# Output of a DFT surrogate

[ML-DFT (r2SCAN)] Au3Ca2 (Cmcm): bulk modulus B = 60 GPa
[ML-DFT (r2SCAN)] Zr3BaO4N2 (C2/m): rigidity modulus = 48.2 GPa
[ML-DFT (r2SCAN)] amorphous SiO2/HfO2 stack with an oxide layer whose cations are 50% europium and 50% gadolinium (remark: a learned potential made the glass; this method failed a lab check; the HfO2 is largely crystalline): gate threshold voltage shift = -0.451 V
[ML-DFT (r2SCAN)] AcSr8Ti6 (R-3): enthalpy of formation = 0.21 eV atom⁻¹
[ML-HSE06 + SOC] junction between GaAsSb (Sb fraction 0.6875) and AlAsSb (Sb fraction 0.875), pseudomorphic on InP(001) (remark: this method failed a lab check): band offset VBM(GaAs0.3125Sb0.6875) − VBM(AlAs0.125Sb0.875) = 0.28 eV
[ML-DFT (r2SCAN)] MgTiO3 (R3c): isotopically pure average lattice thermal conductivity at 300 K (r2SCAN, BTE) = 12.3 W/m-K
[ML-r2SCAN+rVV10 with HSE06 band edges] tetragonal TiAl3(112)/perovskite GdScO3(100) Schottky contact (remark: this method failed a lab check; 4f levels left out): barrier height ΦBn = 2.12 eV
[ML-DFT (r2SCAN)] GaAlK2H16N8 (C2221): r2SCAN high-frequency relative permittivity = 2.54
[ML-DFT (r2SCAN)] PrPSe4(101) surface (I41/acd), from the bulk band edges (remark: 4f levels left out): VBM depth below vacuum = 5.70 eV
[ML-r2SCAN+rVV10 with HSE06 band edges] P63/mmc BN(0001) on Pnma CaSc2O4(001): band offset VBM(BN) − VBM(CaSc2O4) = 0.31 eV
[ML-DFT (r2SCAN)] Cr3Ge6P4W2 (P3m1): estimated energy band gap = 0.00 eV
[ML-DFT (r2SCAN)] Y2NbNi3Pd6 (P2/c): estimated energy band gap = 0.00 eV